Properties predicted by machine learning for possibly hypothetical materials

With an ML model of a learned potential, we obtain for amorphous Si62Sc38 oxide a density ρ of 2.71 g/cc.

With an ML model of a learned potential, we obtain for amorphous yttrium lanthanum silicon oxide (Y0.45La0.32Si0.23O1.615) a density ρ of 5.03 g/cc.

Calculations on amorphous Si20.7Ta10.2Y5.5O40.7N22.9 with an ML model of a learned potential yield a density ρ of 4.78 g/cc.

With an ML model of a learned potential, we obtain for amorphous Si26.1Ti3.1Y3.1Al2.4O61.9N3.3 a density ρ of 2.57 g/cc.